About these data: all values are estimated by a machine-learned model of the named method and are neither calculated nor measured. Some random noise has been added.

The pair stabilization energy (energy saved by combining two neutral defects into a neutral complex) obtained with ML-estimated HSE06 for Ta at a site normally held by Ge adjacent to one vanadium atom in an interstitial position in SiGe is about 1.5 eV.
For Ba at a site normally held by Al directly beside Sc at an interstitial site in α-Al2O3 (remark: all defects neutral), we find the ML-estimated HSE06 defect-pair binding energy to be 7.7 eV.
System: an interface between TaPd2 and Ge(110) containing one Zn atom in place of a host Ge atom (remark: an idealized interface); functional: ML-estimated r2SCAN; segregation energy: about -1.2 eV.
Question: For Mg-ended aluminium diboride-type MgB2(0001) coated with AgMg(110), with 5.6 atoms/nm² of F at the boundary (remark: this method has passed no lab check, and failed one on pairs that react), what is the separation energy per unit area (after relaxation, impurity kept on the side that minimizes the energy) in ML-estimated r2SCAN+rVV10? Answer: 1.32 J/m2.
Applied to interstitial N placed at the Nb3Rh (relaxed from COD 1538197)-on-Si(001) interface (remark: an idealized interface), ML-estimated r2SCAN gives the bulk-to-interface segregation energy as about -1.97 eV.
With exchange and correlation described by ML-estimated r2SCAN, the work of adhesion (energy per area to part the interface into relaxed surfaces, leaving the impurity where the energy is lower) for the Ir(001)-on-rutile-type TiO2(100) interface carrying 2.5 N atoms per square nanometre (remark: not checked against measurements) is 0.5 J/m².
The ML-estimated HSE06 value of the pairwise binding energy for an interstitial Mo atom and one Pd atom in an interstitial position on neighbouring sites in silicon (remark: all defects neutral) is about 1.2 eV.
In the case of the nearest-neighbour pair of a single Al atom replacing Ge and Si substituting for Ge in germanium, the pair dissociation energy (energy needed to split the neutral pair into isolated neutral defects) from ML-estimated HSE06 is 0.1 eV.
Checked the ML-estimated HSE06 neutral binding energy (referenced to the two isolated neutral defects, positive if pairing is favoured) for a defect pair in silicon with interstitial H next to one Ta atom in an interstitial position and got 1.6 eV.
Estimated complex binding energy (sum of the two neutral formation energies minus that of the neutral pair) for the 1NN complex of the As-on-O substitution with a single Si atom replacing O in bixbyite Sc2O3 (ML-estimated HSE06): about 1.5 eV.
